Values estimated by a neural network for known or invented materials (not calculations).

crystal; space group; method; remark; estimated band gap [eV]
ScAl2AsTe3; P3m1; ML-HSE06; -; 1.0
Ni1 O3 Y1; R3, rhombohedral; ML-GW (G₀W₀@r²SCAN); -; 1.0
Ba16 Cu15 K1 O24; Cm, monoclinic; ML-HSE06; -; 3.2
Ba2 Ce5 O18 Si3; P-6, hexagonal; ML-HSE06; -; 3.5
O5 Sr2 Y2; Pbam, orthorhombic; ML-HSE06; -; 4.8
I1 K1 Mg1 Se1; Pca2_1, orthorhombic; ML-HSE06; -; 3.8
Ga4 Ir6 Mo1 Ni1; F-43m, cubic; ML-HSE06; -; 0.0
SrCuGaP2; P-3m1; ML-HSE06; -; 0.1
Ge6 Nb3 P12 Pd3 Sn4; R3m, rhombohedral; ML-HSE06; -; 0.0
Ho2 O8 P1 V1; I-4m2, tetragonal; ML-HSE06; 4f levels left out; 4.8
In3 O7 Ta1; C222_1, orthorhombic; ML-HSE06; -; 3.3
Ge1 Rb2 Sn1 Te4 U1; C2/m, monoclinic; ML-HSE06; -; 1.1
Ag1 Na1 S1; Cmcm, orthorhombic; ML-HSE06; -; 2.6
C13H12O4; P2_1, monoclinic; ML-HSE06; -; 3.9
Ag1 F8 Mg1 Na1 Zr1; C2, monoclinic; ML-HSE06; -; 5.5
Th5N4H8; R-3m; ML-HSE06; -; 2.1
Ag2 Ca1 F8 Ru1; P2/m, monoclinic; ML-HSE06; -; 2.2
Br6 Na3 Tb1; P2_1/c, monoclinic; ML-HSE06; 4f levels left out; 5.6
B20 H30 Li2 N2 O12; P-1, triclinic; ML-HSE06; -; 5.7
C9H14CuN3S5; P-1, triclinic; ML-HSE06; -; 1.7
Au4 Bi7 Sb1 Te4; P2_1/m, monoclinic; ML-HSE06; -; 0.0
As2 B1 Ca4 N9 Zn3; P4_2nm, tetragonal; ML-HSE06; -; 2.6
Al1 Cu1 Hf1 S4; Imma, orthorhombic; ML-HSE06; -; 1.0
F16 Mg1 Sn2 Y2; P-1, triclinic; ML-DD-r²SCANH with spin-orbit coupling; -; 11.3
C6H6ClCuNO3; P-1; ML-HSE06; -; 3.5
Bi1 Ca2 Ge2 Sc3; Pmma, orthorhombic; ML-HSE06; -; 0.0
Mg2 O8 Pd3; C2/m, monoclinic; ML-HSE06; -; 2.8
Bi2 Ge3 Te6; R-3m, rhombohedral; ML-HSE06; -; 0.7
Na4NiGe4O6; F-43m; ML-GW (G₀W₀@r²SCAN); -; 1.7
C16H11BrO; Pc, monoclinic; ML-HSE06; -; 3.2
Br1 F3 O4 Sb4; P-1, triclinic; ML-HSE06; -; 4.0
wurtz-kesterite Li2ZnSnS4; -; an ML model of an optimally tuned hybrid with spin-orbit coupling; -; 4.1